Estimated by a model fitted to DFT

Formula & Space group & Case & Functional & Remark & Result \\
\hline
GaAs (gallium monoarsenide) & - & S_As–I_As center & ML-estimated HSE06 & - & binding energy of the complex for neutral pair from neutral constituents (positive means attraction) 0.19 eV \\
β-trisilicon tetranitride & No. 176 & Zr_Si–Mg_Si center & surrogate HSE06 & shallow levels aren't counted & E(1-/2-) - E_VBM 1.52 eV \\
β-Ga2O3 & C2/m & C on O's site next to Mo on Ga's site & ML-predicted HSE06 & shallow levels aren't counted & E(1+/0) - E_VBM 2.9 eV \\
monoclinic hafnium(IV) oxide & - & Sc_Hf–N_O center & ML-predicted HSE06 & - & binding energy of the complex for (N_O-Sc_Hf)′′ from N_O′ + Sc_Hf′ (positive means attraction) -0.4 eV \\
AlN (aluminium nitride) & - & migration of the Cl_N–V_N pair, q=+3 & ML-predicted r2SCAN & - & migration barrier 4.55 eV \\
orthorhombic yttrium(III) fluoride & - & Zr interstitial migration, q=+4 & estimated r2SCAN & - & migration barrier 2.32 eV \\
zinc-blende boron nitride & - & Li_i–Ni_B center & estimated HSE06 & - & binding energy of the complex for (Ni_B-Li_i)′ from Ni_B′′ + Li_i^{•} (positive means attraction) 2.63 eV \\
GaN (gallium mononitride) & - & V_Ga–Mg_Ga center & ML-HSE06 & - & binding energy of the complex for (Mg_Ga-V_Ga)′′ from Mg_Ga′ + V_Ga′ (positive means attraction) -0.31 eV \\
ZnSe (zinc monoselenide) & - & As interstitial migration, q=+1 & ML-HSE06 & - & migration barrier 0.55 eV \\
HfZrO4 & Pc & I on O's site next to Ti on Hf's site, an ordered alloy & estimated HSE06 & - & binding energy of the complex for (I_O-Ti_Hf)^{•••••} from I_O^{•••••} + Ti_Hf^{×} (positive means attraction) 1.4 eV \\
α-Al2O3 & R-3c & Nb on Al's site next to S on O's site & ML-estimated HSE06 & - & binding energy of the complex for (Nb_Al-S_O)′ from Nb_Al′ + S_O^{×} (positive means attraction) 0.68 eV \\
bixbyite scandium sesquioxide & - & Pd interstitial migration, q=0 & surrogate r2SCAN & - & migration barrier 0.97 eV \\
2H-MoS2 & P63/mmc & Ag on Mo's site next to Ta on Mo's site & estimated HSE06 & - & binding energy of the complex for (Ag_Mo-Ta_Mo)′′ from Ag_Mo′ + Ta_Mo′ (positive means attraction) -0.26 eV \\
m-zirconium(IV) oxide & - & pair made of the vanadium interstitial and a Ti dopant on a Zr site & estimated HSE06 & shallow levels aren't counted & E_CBM - E(2+/1+) 2.22 eV \\
zinc-blende boron monoarsenide & - & H_i–Ba_B center & ML-HSE06 & - & binding energy of the complex for (Ba_B-H_i)^{•} from Ba_B^{×} + H_i^{•} (positive means attraction) 1.17 eV \\
Ge (germanium) & - & K_i–In_Ge center & estimated HSE06 & - & binding energy of the complex for neutral pair from neutral constituents (positive means attraction) 1.18 eV \\